Machine-learning estimates for real and hypothetical materials

BaY2Ga3 (P4/mmm) by ML-r2SCAN meta-GGA → θD 248 K
MnBe14Si (Cmmm) by ML-r2SCAN meta-GGA → θD 1036 K